Properties predicted by machine learning for known or invented materials

an ML model of the study of a defect (r²SCAN, against HSE06's band edges) predicts that interstitial Co in Si2ON2 (space group Cmc21) (remark: further charges may be stable) has an E_form (mid-gap Fermi level, growth conditions favoring the defect) of 3.31 eV.